{"formula": "a-ZrO2–InOs interface, interfacial oxygen 2 nm⁻²", "xc": "ML-r2SCAN", "remark": "a learned potential made the glass; this method failed a lab check", "EWF [eV]": 4.29}
{"formula": "interface between a-Al0.9Zr0.1O1.55 and 4H-SiC", "xc": "ML-r2SCAN with hybrid band edges", "remark": "a learned potential made the glass; this method failed a lab check", "Ec(insulator) - Ec(semiconductor) [eV]": 1.16}
{"formula": "LaAu3Pd4", "sg": "P4/mmm", "case": "(110) surface", "xc": "ML-BEEF-vdW, on RPBE's structures", "CO adsorption energy (BEEF-vdW) [eV]": -1.29}
{"formula": "PbSnO3", "sg": "Fd-3m, #227", "xc": "ML-r2SCAN+rVV10", "heat of formation [eV atom⁻¹]": -1.64}
{"formula": "BaCS3", "sg": "Pmmn, #59", "case": "K-for-Ba substitution (KBa)", "xc": "ML-DD-RSH-CAM", "remark": "further charges may be stable", "(0/-) defect level above the top of the valence band [eV]": 0.58}
{"formula": "a-HfO2–crystalline NiW interface, interfacial oxygen 7 nm⁻²", "xc": "ML-r2SCAN", "remark": "a learned potential made the glass; this method failed a lab check", "EWF [eV]": 4.76}
{"formula": "Cd16Zn16OTe31", "sg": "Cmm2", "case": "(110) surface, from the bulk band edges", "xc": "ML-HSE06", "ionization potential (IP) [eV]": 5.59}
{"formula": "Ag8AlSn2", "sg": "P-1, #2", "case": "interchange of one Ag atom and one Sn atom, charge: 0", "xc": "ML-r2SCAN", "formation energy of a pair of neighbouring anti-site defects [eV]": 0.05}
{"formula": "Cs12Th3CuSnO15", "sg": "P-1, #2", "xc": "ML-r2SCAN, quasi-harmonic to first order", "direction-averaged linear expansion coefficient αL(300 K) computed with the r2SCAN functional [ppm/K]": 17.4}
{"formula": "amorphous As23Ge9Te68", "xc": "ML-HSE06", "remark": "a learned potential made the glass", "predicted band gap (tail states excluded) [eV]": 1.31}
{"formula": "glassy Ti16Sc10.9Nb7.1O66", "xc": "ML-r2SCAN with HSE06's shift", "remark": "a learned potential made the glass; this method failed a lab check", "predicted E_Tauc [eV]": 4.20}
{"formula": "Mo6Cu2Al", "sg": "Immm, #71", "xc": "ML-r2SCAN", "bare plasma frequency ωpl [eV]": 3.58}